Please note that all values here are machine-learned estimates of the indicated method's results, not actual calculations or measurements. Some random noise has been added.

Applied to substitutional Br on the N site and a single S atom replacing N side by side in bulk hexagonal BN, ML-predicted HSE06 gives the pair binding energy (neutral charge states, negative if unbound) as about 3.2 eV.
The entry for θ-Al2O3 containing the Nb interstitial and Se occupying one O site as nearest neighbours records the ML-predicted HSE06 pair stabilization energy (energy saved by combining two neutral defects into a neutral complex) as about 0.2 eV.
Our ML-predicted HSE06 estimate of the defect binding energy (pair and separate parts all uncharged, positive means bound) for the Fe_Te substitutional defect and the V_Te defect in adjacent positions in the monolayer MoTe2 lattice is about -0.09 eV.
ML-predicted HSE06 puts the pairwise binding energy for the nearest-neighbour configuration of one Mn atom adsorbed on the sheet and one Si atom in place of a host Se atom in monolayer MoSe2 (remark: all defects neutral) at 1.24 eV.
The value we adopt for the ML-predicted HSE06 defect binding energy (pair and separate parts all uncharged, positive means bound) of one Bi atom in place of a host O atom as a nearest neighbour of the Sr_Y substitutional defect in bixbyite Y2O3 is about 1.3 eV.
We consider one vanadium atom in an interstitial position as a nearest neighbour of vanadium substituting for Ti in anatase TiO2, for which the ML-predicted HSE06 neutral-pair binding energy is 1.2 eV.
Turning to Ru substituting for Ge adjacent to an interstitial C atom in quartz-type GeO2, the ML-predicted HSE06 association energy (energy released on pairing, with all species neutral) amounts to about 3.4 eV.
For the Mo_W substitutional defect directly beside Si on the S sublattice in monolayer WS2, the neutral complex binding energy expected from ML-predicted HSE06 is about 0.99 eV.
Turning to substitutional Si on the O site and the Bi-on-O substitution in adjacent positions in the Cu2O (Pn-3m) lattice, the ML-predicted HSE06 neutral-pair binding energy amounts to about -0.26 eV.
The ML-predicted HSE06 data give the pair stabilization energy (energy saved by combining two neutral defects into a neutral complex) for one Cr atom in an interstitial position and one Nb atom in an interstitial position side by side in wurtzite ZnO as about 2.04 eV.
Q: What is the ML-predicted HSE06 binding energy for an interstitial Al atom directly beside a single N interstitial in zinc-blende GaSb (remark: all defects neutral)? A: 2.63 eV.
We report the ML-predicted HSE06 neutral-state binding energy for Co at an interstitial site adjacent to a single Pd atom replacing W in bulk 2H-WSe2 as 1.5 eV.
In the case of zinc-blende GaP with one Be atom in place of a host Ga atom sitting right next to a single vanadium interstitial, the neutral complex binding energy from ML-predicted HSE06 is 2.2 eV.
In ML-predicted HSE06, the association energy (energy released on pairing, with all species neutral) associated with a single Sb atom replacing P and Ge on the Ga sublattice side by side in GaP is 0.3 eV.
As for substitutional Sc on the Hf site adjacent to one Mo atom in place of a host Hf atom in HfO2 (Pca21), the neutral-state binding energy with ML-predicted HSE06 comes out at about 1.8 eV.
ML-predicted HSE06 puts the pair binding strength (energy by which the neutral pair lies below its separate neutral constituents) for one Ni atom in an interstitial position and the Se_O substitutional defect in adjacent positions in the rutile TiO2 lattice at 0.64 eV.
This section concerns Si occupying one W site and a single Pt atom replacing W in adjacent positions in the monolayer WSe2 lattice, whose pair binding strength (energy by which the neutral pair lies below its separate neutral constituents) in ML-predicted HSE06 is 1.5 eV.
According to ML-predicted HSE06, the pair binding energy (energy of the isolated neutral defects minus that of the neutral pair) for the 1NN complex of As occupying one O site with the Nb interstitial in wurtzite ZnO equals 2.6 eV.
